Learned estimates of DFT results for known or invented materials.

## Zn0.6875Mg0.3125Se/In0.4375Al0.5625As on InP(001)
ML-HSE06 + spin-orbit coupling results
remark: this method failed a lab check
conduction band offset E_c(In0.4375Al0.5625As) − E_c(Zn0.6875Mg0.3125Se): -0.03 eV

## CaAgP [P63/mmc]
ML-r2SCAN+rVV10 results
remark: without LO-TO splitting
highest-frequency Γ mode without LO–TO splitting: 278 cm⁻¹